Estimated by a model fitted to DFT

ML-estimated r²SCAN+rVV10 run on P6/mmm ThNi2(10-10)/P6_322 nickel nitride (0001) junction finished: work of interfacial separation = 3.95 J m⁻²
ML-estimated r²SCAN+rVV10 run on P4_132 Nb3Al2C(100)/P4_2/mnm molybdenum dioxide (001) junction finished: work of interfacial separation = 3.42 J m⁻²
ML-estimated r²SCAN+rVV10 run on Cmcm Pd3Te2(010)/I4_1/amd titanium dioxide (112) junction (remark: this method failed a lab check: work of separation) finished: work of interfacial separation = 0.75 J m⁻²
ML-estimated r²SCAN+rVV10 run on P6/mmm NbAu2(11-20) on Fm-3m Na2O(110) (remark: this method failed a lab check: work of separation) finished: work of interfacial separation = 1.8 J m⁻²
ML-estimated r²SCAN+rVV10 run on Fd-3m SrPd2(110)/Pm-3m SrTl(110) junction finished: work of interfacial separation = 1.93 J m⁻²
ML-estimated r²SCAN+rVV10 run on yttrium fluoride (001) with a zirconium(0001) overlayer (remark: this method failed a lab check: a work of adhesion's change between two substrates) finished: work of separation (WoS) = 1.37 J m⁻²
ML-estimated r²SCAN+rVV10 run on Pnma cobalt monoboride (001)/R-3c alumina(01-12) junction (remark: this method failed a lab check: work of separation) finished: work of interfacial separation = 1.66 J m⁻²
ML-estimated r²SCAN+rVV10 run on Amm2 BaTiO3(010) on Fm-3m SrCl2(110) finished: work of interfacial separation = 0.86 J m⁻²
ML-estimated r²SCAN+rVV10 run on C2/m tantalum diantimonide (20-1)/P4/mmm iron platinum (001) junction finished: work of interfacial separation = 2.95 J m⁻²
ML-estimated r²SCAN+rVV10 run on Fd-3m LuIr2(111) on P63/mmc Ti(10-11) finished: work of interfacial separation = 5.93 J m⁻²
ML-estimated r²SCAN+rVV10 run on Fm-3m yttrium monoselenide (100)/I4/mmm barium orthoplumbate (110) junction (remark: this method failed a lab check: work of separation) finished: work of interfacial separation = 2.34 J m⁻²
ML-estimated r²SCAN+rVV10 run on Pmmn Cu3Al(001)/I4/mcm ditantalum silicide (112) junction finished: work of interfacial separation = 3.92 J m⁻²
ML-estimated r²SCAN+rVV10 run on P6_3/mmc beryllium(0001)/P4mm barium titanate (100) junction (remark: this method failed a lab check: work of separation) finished: work of interfacial separation = 1.4 J m⁻²
ML-estimated r²SCAN+rVV10 run on I4_1/amd tin(100)/Pa-3 copper disulfide (110) junction finished: work of interfacial separation = 0.88 J m⁻²
ML-estimated r²SCAN+rVV10 run on P63/mcm Zr5Si3(10-11) on R-3m KErS2(10-14) (remark: this method failed a lab check: work of separation) finished: work of interfacial separation = 1.34 J m⁻²
ML-estimated r²SCAN+rVV10 run on P63/mmc Mg(0001) on R-3 MnTiO3(01-12) (remark: this method failed a lab check: work of separation) finished: work of interfacial separation = 1.22 J m⁻²
ML-estimated r²SCAN+rVV10 run on Fm-3m copper(110)/P-3m1 tin disulfide (0001) junction (remark: this method failed a lab check: work of separation) finished: work of interfacial separation = 1.38 J m⁻²
ML-estimated r²SCAN+rVV10 run on P-3m1 tantalum hemicarbide (01-11)/I-42d CuPN2(110) junction (remark: this method failed a lab check: work of separation) finished: work of interfacial separation = 3.31 J m⁻²
ML-estimated r²SCAN+rVV10 run on Fm-3m Al(100) on R-3m KDyS2(10-14) (remark: this method failed a lab check: work of separation) finished: work of interfacial separation = 0.64 J m⁻²
ML-estimated r²SCAN+rVV10 run on P2_1/m Ta2Se3(10-1)/P4_132 Nb3Al2C(100) junction finished: work of interfacial separation = 1.57 J m⁻²
ML-estimated r²SCAN+rVV10 run on P6/mmm magnesium diboride (10-11)/P4/nmm AgLaOS(001) junction (remark: this method failed a lab check: work of separation) finished: work of interfacial separation = 1.54 J m⁻²
ML-estimated r²SCAN+rVV10 run on Fd-3m LaNi2(100)/P6_3/mmc thallium(10-10) junction finished: work of interfacial separation = 1.75 J m⁻²
ML-estimated r²SCAN+rVV10 run on Fm-3m TaN(100) on P4/mmm MnGa(001) finished: work of interfacial separation = 2.96 J m⁻²
ML-estimated r²SCAN+rVV10 run on Fm-3m erbium antimonide (100)/P-6m2 tungsten mononitride (10-10) junction finished: work of interfacial separation = 1.23 J m⁻²